Approximate values from a learned model (not calculations)

ML-r²SCAN+rVV10 with HSE06 band edges gives Pnma Co2Si(100) on I4/mcm Ba3TiS5(001) (remark: this method failed a lab check) an n-type Schottky barrier height of 0.69 eV.
ML-HSE06 + spin-orbit coupling gives the Al₀.₉₃₇₅In₀.₀₆₂₅P/GaP heterojunction on GaAs(110) (remark: this method failed a lab check) a VBM of In₀.₀₆₂₅Al₀.₉₃₇₅P relative to GaP of -0.56 eV.
ML-r²SCAN predicts that Cu₃Fe₄Zn₉Te₁₂Se₄ (P1̄) has a predicted energy gap of 0.24 eV.
ML-r²SCAN predicts that WAu₃Ca₂Ge₄ (P4̄m2) has a formation energy from the elements of -0.31 eV/atom.
ML-r²SCAN predicts that CoAg₂Ba₂O₂S₂ (P2₁/c) has a predicted energy gap of 1.24 eV.
ML-r²SCAN with HSE06 band edges gives the AuSb₂/Si(100) interface (remark: this method failed a lab check) an n-type Schottky barrier height of 0.58 eV.
ML-r²SCAN+rVV10 gives BiSr₂Cl (Cmcm) a predicted energy gap of 0.82 eV.
ML-r²SCAN+rVV10 with HSE06 band edges gives the ThGe(100)/Ca₄P₂O(001) interface (remark: this method failed a lab check) an n-type Schottky barrier height of 0.73 eV.
ML-r²SCAN+rVV10 predicts that Sn₂Co₉TbK₃Te₂S₄ (Cm) has a bulk elastic modulus of 46.3 GPa.
ML-r²SCAN+U predicts that ZrMnO₄ (P2/c) has a hole effective mass mp* of 3.4 mₑ.
ML-HSE06 gives the (101̄0) surface plane of ZnMg₈N₆ (P6₃/mcm) (from the bulk band edges) an ionization potential (IP) of 4.64 eV.
ML-r²SCAN+U predicts that Ti₂AcBa₂O₇ (I4/mmm) has a modulus of rigidity (G) of 67 GPa.